ML estimates for known or invented materials (not first-principles results).

Calculations on Ag4 Co1 Se3 Y2 (Pm-3m) with ML-r2SCAN+rVV10 (remark: without LO-TO splitting) yield a top optical phonon of 217 cm-1.
With ML-DFT (r2SCAN), we obtain for the CrP2/c-BN(110) interface an interface energy of 3.9 J/m².
Calculations on a-ZrO2 with a Zn3Fe overlayer with ML-DFT (r2SCAN) (remark: a learned potential made the glass; this method failed a lab check) yield an effective work function of 3.8 eV.
Calculations on S incorporated on the P sublattice in Ag7 Mg1 O28 P8 (C2) (under the most favorable growth conditions for the defect) with ML-r2SCAN with HSE06 band edges (remark: further charges may be stable) yield a formation energy with Fermi level in mid gap of 0.4 eV.
With ML-DFT (r2SCAN), we obtain for the rhodium–copper anti-site defect pair in Cu2 Rh7 Ti3 (R-3m) (charge: 0) an energy to exchange two nearby atoms of 0.1 eV.
Calculations on Cd3BeRb2Te4Se2 (R3m) with ML-r2SCAN+rVV10 yield a predicted band gap of 0.7 eV.
With ML-r2SCAN+rVV10 with HSE06 band edges, we obtain for Cu3Au(111) bonded to HfSiO4(100) an electron barrier of 2.8 eV.
Calculations on the Tb/CdS(10-10) interface with ML-DFT (r2SCAN) yield an interface energy of -4.2 J/m².
Calculations on non-crystalline La0.54Zr0.27Si0.19Ox with ML-r2SCAN+rVV10 (remark: a learned potential made the glass) yield a Young's modulus of 90 GPa.
With ML-r2SCAN+rVV10 with HSE06 band edges, we obtain for Cd(0001) bonded to K-terminated KMgF3(001) an electron barrier of 4.8 eV.
With ML-r2SCAN+rVV10 with HSE06 band edges, we obtain for the cubic CdSe(110)/trigonal HfS2(0001) heterojunction a valence offset (film less substrate) of 0.7 eV.
With ML-DFT (r2SCAN), we obtain for Mo4 S15 Sb2 (P2_1/c) an electronic permittivity of 7.5.
With ML-r2SCAN+rVV10, we obtain for Ru(0001) bonded to RuB2(110) (remark: this method failed a lab check) a work of separation of 4.8 J/m².
With ML-r2SCAN+rVV10 with HSE06 band edges, we obtain for tetragonal CuAlS2(101) with a monoclinic MoO2(10-1) overlayer (remark: this method failed a lab check) an electron barrier of 2.3 eV.
Calculations on the (210) surface plane of O2 Zr1 (Pa-3) with ML-DFT (r2SCAN) yield an adsorption energy of NH3 by r2SCAN of -1.2 eV.
With ML-r2SCAN with hybrid band edges, we obtain for 4H-SiC with an a-Al0.8Sn0.2O1.6 overlayer (remark: a learned potential made the glass; this method failed a lab check) an electron barrier of -0.4 eV.
With ML-DFT (r2SCAN), we obtain for Bi2 Nb1 Pd2 Sc1 (R3m) an electronic permittivity of 23.
Calculations on the (010) surface plane of Ac3 B1 O6 (Cmc2_1) with ML-DFT (r2SCAN) yield a surface energy of 0.8 J/m2.
With ML-DFT (r2SCAN), we obtain for Al1 C3 N1 Si3 (P3m1) an energy of formation of -0.6 eV/atom.
With ML-DFT (r2SCAN), we obtain for In7 Lu2 Rh3 Sr3 Zn3 (Cmmm) an energy of formation of -0.5 eV/atom.
With ML-DFT (r2SCAN), we obtain for Al14 Cu24 Pr1 Si2 Sm7 (P6/mmm) an energy of formation of -0.4 eV/atom.
With ML-r2SCAN+rVV10, we obtain for Fm-3m SrF2(111) on Fd-3m Si(110) (remark: this method failed a lab check) a work of separation of 0.7 J/m².
Calculations on the interface of β-AlGaO3 with β-Ga1.75In0.25O3 (substrate: β-Al0.25Ga1.75O3(010)) with an ML model of a dielectric-dependent hybrid + SOC (remark: this method failed a lab check) yield a hole barrier from the first layer into the second of 0.0 eV.
With ML-DFT (r2SCAN), we obtain for Ca2 Eu1 Fe1 H8 (P-3m1) a mean electron mass of 0.9 m_e.
Calculations on the interface of In0.4375Al0.5625As0.25P0.75 with Cd0.625Zn0.375S (substrate: GaAs(001)) with ML-HSE06 + SOC (remark: this method failed a lab check) yield a hole barrier from the first layer into the second of 0.9 eV.
With ML-DFT (r2SCAN), we obtain for a-Co0.59B0.29Nb0.07Al0.05 (remark: a learned potential made the glass; the modulus is about 15% above a fully relaxed glass's) a Young's modulus of 205 GPa.
With ML-DFT (r2SCAN), we obtain for the (001) surface plane of In1 La1 (Cmcm) a work function of 3.3 eV.
With ML-r2SCAN+rVV10, we obtain for Cl2 H8 Mn1 N2 O2 Pt6 (Pc) a hole mass of 1.6 m_e.
Calculations on Ba1 O5 Ta1 Tm1 (Pbca) with ML-r2SCANh yield a static permittivity of 19.
With ML-r2SCAN+rVV10 with HSE06 band edges, we obtain for tetragonal PrOCl(001) with a B2 HoMg(100) overlayer (remark: this method failed a lab check; 4f levels left out) an electron barrier of 0.9 eV.
Calculations on non-crystalline lanthanum magnesium oxynitride (La0.91Mg0.09O1.058N0.265) with ML-r2SCAN+rVV10 (remark: a learned potential made the glass) yield a density of 6.0 g/cm³.
With ML-r2SCAN+U and HSE06, we obtain for F6 Sn1 Sr1 Zn1 (P312) an electronic permittivity of 2.5.